crystal & symmetry & system & functional & result \\
\hline
CuLiO$_2$Sr & P1 & at 300 K & ML-DFT-r2SCAN & phonon thermal conductivity of the isotopically pure crystal 2.97 W/(m·K) \\
Ag$_4$Mg$_3$O$_7$STe & R$\bar{3}$m & temperature: 300 & ML-DFT-r2SCAN & lattice contribution to the thermal conductivity at room temperature (directional average, single isotope per element, r2SCAN + BTE) 8.6 W/(m·K) \\
RaSr2O3 & P-3m1 & at 300 K & ML-DFT-r2SCAN & phonon thermal conductivity of the isotopically pure crystal 3.01 W/(m·K) \\
Cd2TeS & Pmc21 & temperature: 300 & ML-DFT-r2SCAN & lattice contribution to the thermal conductivity at room temperature (directional average, single isotope per element, r2SCAN + BTE) 4.0 W/(m·K) \\